Estimates for ideal, clean interfaces

Cmcm TaB(010) on P6/mmm La10Si8O3(10-10) | surrogate r2SCAN+rVV10 | separation work: 3.42 J/m2
P42/n Nb3Si(100) on I4/mcm CuAl2(101) | surrogate r2SCAN+rVV10 | separation work: 3.44 J/m2
Au(001) on Li3PO4(010) (lithiophosphate structure) | surrogate r2SCAN+rVV10 (remark: this method failed a lab check: a work of adhesion's change between two substrates) | ideal work of separation (W<sub>sep</sub>): 0.59 J/m2
fcc Cu (100)/cubic Rb<sub>2</sub>O (110) | surrogate r2SCAN+rVV10 (remark: this method failed a lab check: work of separation) | separation work: 0.93 J/m2
fcc Au (110)/cubic AlAs (111)B | surrogate r2SCAN+rVV10 (remark: this method failed a lab check: work of separation) | separation work: 2.07 J/m2
Cd(0001) on CaWO4(112) (scheelite structure) | surrogate r2SCAN+rVV10 (remark: this method failed a lab check: a work of adhesion's change between two substrates) | ideal work of separation (W<sub>sep</sub>): 0.44 J/m2
CsCl-type HoHg (110)/rutile RuO<sub>2</sub> (110) | surrogate r2SCAN+rVV10 | separation work: 4.03 J/m2
delafossite PtCoO<sub>2</sub> (0001)/α-CdP<sub>2</sub> (110) | surrogate r2SCAN+rVV10 (remark: this method failed a lab check: work of separation) | separation work: 3.6 J/m2
α-Ti<sub>3</sub>SiC<sub>2</sub> (0001)/B2 TiTc (110) | surrogate r2SCAN+rVV10 | separation work: 4.87 J/m2
P6/mmm LaZn5(10-10) on I4/mmm La2O2Te(102) | surrogate r2SCAN+rVV10 (remark: this method failed a lab check: work of separation) | separation work: 1.32 J/m2
P4/mmm MnAl(001) on Pmmn CuTe(001) | surrogate r2SCAN+rVV10 | separation work: 1.45 J/m2
cubic RuAl (110)/cubic HoTl (100) | surrogate r2SCAN+rVV10 | separation work: 3.34 J/m2
η′-Cu<sub>6</sub>Sn<sub>5</sub> (100)/cubic KZnF<sub>3</sub> (110) | surrogate r2SCAN+rVV10 (remark: this method failed a lab check: work of separation) | separation work: 0.5 J/m2
Pm-3m SrTl(111) on Fm-3m Ir(111) | surrogate r2SCAN+rVV10 | separation work: 2.9 J/m2
CaCu5-type ThIr<sub>5</sub> (10-10)/D8m V<sub>5</sub>Si<sub>3</sub> (110) | surrogate r2SCAN+rVV10 | separation work: 5.22 J/m2
I4/mcm Ta2Si(112) on F-43m BAs(110) | surrogate r2SCAN+rVV10 (remark: this method failed a lab check: work of separation) | separation work: 2.82 J/m2
cubic TiN (100)/tetragonal CoGa<sub>3</sub> (100) | surrogate r2SCAN+rVV10 | separation work: 1.57 J/m2
trigonal SrMg<sub>2</sub>As<sub>2</sub> (0001)/SiC (110) [F-43m] | surrogate r2SCAN+rVV10 | separation work: 1.19 J/m2
cubic LaRh<sub>2</sub> (100)/fcc Cu (110) | surrogate r2SCAN+rVV10 | separation work: 2.75 J/m2
hexagonal Tm (0001)/bcc Li (110) | surrogate r2SCAN+rVV10 | separation work: 1.6 J/m2
orthorhombic NbB (010)/cubic VN (100) | surrogate r2SCAN+rVV10 | separation work: 3.33 J/m2
α-Ta (110)/tetragonal Nb<sub>3</sub>Si<sub>2</sub> (100) | surrogate r2SCAN+rVV10 | separation work: 4.17 J/m2
film of V (110) on WSi<sub>2</sub> (110) | surrogate r2SCAN+rVV10 (remark: this method has passed no lab check, and failed one on pairs that react) | ideal work of separation (W<sub>sep</sub>): 5.04 J/m2
cubic LuS (100)/cubic Mg<sub>2</sub>Sn (110) | surrogate r2SCAN+rVV10 (remark: this method failed a lab check: work of separation) | separation work: 0.89 J/m2